Rh3Mo3Al2 (#155) was studied in ML-DFT-r2SCAN, where its bulk modulus K equals 239 GPa.
Within ML-DFT-r2SCAN, Sr8Al6CuAu3 (#6) is found to have a bulk modulus K of 36 GPa.
LiInTeS (F-43m) was studied in ML-r²SCAN+rVV10, where its bulk modulus K equals 45 GPa.
Y12Co10Si3Ge (Immm) was studied in ML-DFT-r2SCAN, where its bulk modulus K equals 82 GPa.
Within ML-DFT-r2SCAN, Hf2ZnPd (#123) is found to have a bulk modulus K of 141 GPa.
TaFe2TcPd5 (#8) was studied in ML-DFT-r2SCAN, where its bulk modulus K equals 200 GPa.
Rb2Ca3H8 (C2/m) was studied in ML-DFT-r2SCAN, where its bulk modulus K equals 22 GPa.
Tl2Y2Te3Se (#166) was studied in ML-DFT-r2SCAN, where its bulk modulus K equals 34 GPa.
Within ML-DFT-r2SCAN, FrNbO2F2 (#38) is found to have a bulk modulus K of 53 GPa.
Within ML-DFT-r2SCAN, Ca15La2Si3Ir7 (#11) is found to have a bulk modulus K of 46 GPa.
MnRu3 (#44) was studied in ML-DFT-r2SCAN, where its bulk modulus K equals 249 GPa.
Within ML-DFT-r2SCAN, K6SrMgBr3Cl7 (Fm-3m) is found to have a bulk modulus K of 19 GPa.